Surrogate-model predictions

{"compound": "K2S(111)/NiCl2(0001) junction", "method": "ML-predicted r²SCAN+rVV10", "work of separation [J/m²]": 0.23}
{"compound": "ZrSiSe(001)/SnO2(100) junction", "method": "ML-predicted r²SCAN+rVV10", "remark": "this method failed a lab check: work of separation", "work of separation [J/m²]": 0.31}
{"compound": "ZrB12(110)/Au(110) junction", "method": "ML-predicted r²SCAN+rVV10", "work of separation [J/m²]": 3.15}
{"compound": "hexagonal CdS(11-20)/KInTe2(110) junction", "method": "ML-predicted r²SCAN+rVV10", "work of separation [J/m²]": 0.41}
{"compound": "LaRu2(100)/Pb(100) junction", "method": "ML-predicted r²SCAN+rVV10", "work of separation [J/m²]": 1.95}
{"compound": "Im-3m W(100) on Fm-3m LaTe(100)", "method": "ML-predicted r²SCAN+rVV10", "work of separation [J/m²]": 2.6}
{"compound": "hexagonal Si3N4(0001)/SbI3(0001) junction", "method": "ML-predicted r²SCAN+rVV10", "work of separation [J/m²]": 0.78}
{"compound": "Pnma Cr3C(001) on Fm-3m Th(100)", "method": "ML-predicted r²SCAN+rVV10", "work of separation [J/m²]": 3.45}
{"compound": "Tb(10-10)/Na(110) junction", "method": "ML-predicted r²SCAN+rVV10", "work of separation [J/m²]": 0.86}
{"compound": "TiAl3(001)/V3Sb(100) junction", "method": "ML-predicted r²SCAN+rVV10", "work of separation [J/m²]": 3.31}
{"compound": "Ta2B(101)/PdGe(011) junction", "method": "ML-predicted r²SCAN+rVV10", "work of separation [J/m²]": 3.66}
{"compound": "MnAl(001)/SnO2(100) junction", "method": "ML-predicted r²SCAN+rVV10", "remark": "this method failed a lab check: work of separation", "work of separation [J/m²]": 3.04}